Rough figures, taken from calculations and perturbed at random

| Crystal | Space group | Case | Method | Remark | Result |
|---|---|---|---|---|---|
| monoclinic zirconia | - | Ga(Zr)-Ge(Zr) associate | approximate HSE06 | the host may rearrange around Ga_Zr–Ge_Zr(+1) | binding energy (positive if they attract) (Ga_Zr(0) + Ge_Zr(+1) → Ga_Zr–Ge_Zr(+1)) 0.64 eV |
| monoclinic HfO2 | P21/c | La on Hf's site next to La on Hf's site | approximate HSE06 | the host may rearrange around La_Hf–La_Hf(+1); a lower state of La_Hf–La_Hf(+1) may be missing; the host may rearrange around La_Hf(+1) | binding energy (positive if they attract) (La_Hf(0) + La_Hf(+1) → La_Hf–La_Hf(+1)) 1.44 eV |